copper(111)/ML molybdenum diselenide by ML-r²SCAN+rVV10 with HSE06 band edges (remark: this method failed a lab check) → n-SBH 0.6 eV
triclinic Cr$_2$MnO$_7$ in P$\bar{1}$ by ML-r²SCAN+U+rVV10 → formation energy per atom -1.7 eV/atom
InAs0.3125P0.6875/Al0.3125Ga0.6875As0.625Sb0.375 on InAs(001) by ML-HSE06 + SOC (remark: this method failed a lab check) → valence band offset (InAs$_{0.3125}$P$_{0.6875}$ relative to Al$_{0.3125}$Ga$_{0.6875}$As$_{0.625}$Sb$_{0.375}$) -0.5 eV
LaCo2Ti2 in I4/mmm by ML-r2SCAN → ħω_p (r²SCAN) 3.5 eV
SiGe (62.5% Ge)/Si$_{0.5}$Ge$_{0.375}$Sn$_{0.125}$ interface, strained to Si$_{0.75}$Ge$_{0.25}$ (001) by ML-HSE06 + SOC (remark: this method failed a lab check) → valence band offset (Si$_{0.375}$Ge$_{0.625}$ relative to Si$_{0.5}$Ge$_{0.375}$Sn$_{0.125}$) -0.2 eV
(10$\bar{1}$2)-oriented hexagonal Co$_3$UDy$_2$Ge$_3$ surface in P6$_3$/mmc by ML-r²SCAN+rVV10 → vacuum work function 3.7 eV
triclinic GaPtO$_3$ in P$\bar{1}$ by ML-r²SCAN+U and HSE06 → static dielectric constant 13
triclinic CrY$_{15}$S$_{16}$O$_{16}$ in P$\bar{1}$ by ML-r2SCAN → shear modulus 44 GPa
V2C on AlGaN2(000-1) by ML-r²SCAN with HSE06 band edges (remark: this method failed a lab check) → n-SBH 1.5 eV
C$_3$Ti gate electrode on zirconia by ML-r2SCAN (remark: a learned potential made the glass) → W$_{sep}$ (unrelaxed) 1.8 J m-2
Al$_{0.0625}$Ga$_{0.9375}$As$_{0.75}$P$_{0.25}$/InGaAs (25% In) interface, strained to GaAs (110) by ML-HSE06 + SOC (remark: this method failed a lab check) → valence band offset (Al$_{0.0625}$Ga$_{0.9375}$As$_{0.75}$P$_{0.25}$ relative to In$_{0.25}$Ga$_{0.75}$As) -0.3 eV
AlAsSb (75% Sb)/ZnCdSe (6.25% Zn) interface, strained to Hg$_{0.5}$Cd$_{0.5}$Te (001) by ML-HSE06 + SOC (remark: this method failed a lab check) → valence band offset (AlAs$_{0.25}$Sb$_{0.75}$ relative to Zn$_{0.0625}$Cd$_{0.9375}$Se) 0.9 eV
amorphous Si82Lu15Zr3 oxynitride with 22% N by ML-r²SCAN+rVV10 (remark: a learned potential made the glass) → formation energy per atom -2.6 eV/atom
(010)-oriented monoclinic Cd$_2$MgSe$_3$ surface in Cc, from the bulk band edges by ML-r²SCAN+rVV10 → VBM depth below vacuum 6.3 eV
tetragonal ordered Rb$_{0.5}$K$_{0.5}$HBr$_2$ in I422 by ML-r2SCAN → m$_e$* 0.4 m₀
Ni$_2$In$_3$/silicon(001) contact, with interfacial Pt by ML-r2SCAN → interface energy 0.4 J m-2
(131)-oriented orthorhombic AlZr$_5$Si$_2$N surface in Cmcm by ML-r2SCAN → E$_{surf}$ 2.0 J m-2
monoclinic ordered Ba$_{1.5}$Ca$_{1.5}$Mg$_2$Cd$_3$ in Cm by ML-r2SCAN → ħω_p 2.7 eV
(110)-oriented cubic Rh$_5$Pt$_3$Pd$_3$Al$_7$ surface in F$\bar{4}$3m by ML-r2SCAN → E$_{surf}$ 1.8 J m-2
tetragonal Ga$_2$In$_3$AlLi$_3$Na$_3$Te$_{12}$ in I$\bar{4}$, N dopant on a Te site by ML-HSE06 (remark: further charges may be stable) → trap level E$_t$ − E$_v$ (-/0) 0.4 eV
(001)-oriented orthorhombic Cu$_3$LiAs surface in Cmcm by ML-RPBE → E$_{ad}$ of H using RPBE -0.2 eV
tetragonal BeZnS$_2$ in P$\bar{4}$m2, at 300 K by ML-r²SCAN+rVV10 → lattice contribution to thermal conductivity in the isotopically pure limit 32 W/m-K
crystalline VWN$_2$ gate electrode on hafnium oxide, with 4.5 O/nm² at the interface by ML-r2SCAN (remark: a learned potential made the glass; this method failed a lab check) → eWF 5.0 eV
(114)-oriented tetragonal Rh$_5$Mn$_2$Y surface in I4/mmm by ML-r2SCAN → vacuum work function 4.2 eV
orthorhombic CuTh$_2$B$_{10}$ in Pbam by ML-r2SCAN → shear modulus 152 GPa
amorphous Ti0.6Zr0.4O2 on monolayer WSe2 by ML-r²SCAN with hybrid band edges (remark: a learned potential made the glass; this method failed a lab check) → electron injection barrier 0.0 eV
gallium borate (10$\bar{1}$4) [R$\bar{3}$c] on top of strontium titanate (110) [Pm$\bar{3}$m] by ML-r²SCAN+rVV10 (remark: this method failed a lab check) → ideal work of separation (W$_{sep}$) 1.5 J m-2
monoclinic C$_6$H$_8$N$_2$O$_3$S in P2$_1$/c by ML-r2SCAN → m$_e$* 6 m₀
(110)-oriented orthorhombic CH$_6$N$_2$O$_3$ surface in Pbcn by ML-r²SCAN+rVV10 → E$_{surf}$ 0.2 J m-2
titanium nitride (100)/ML zirconium trisulfide by ML-r²SCAN+rVV10 → W$_{ad}$ (unrelaxed) 1.3 J m-2
Y3Mo2Ge4 in C2/m, (010) surface by ML-r2SCAN → vacuum work function 3.8 eV
tetragonal Bi$_3$Ir$_3$TiZr$_2$ in I$\bar{4}$m2 by ML-r2SCAN → effective mass of a hole (m*$_h$) 0.6 m₀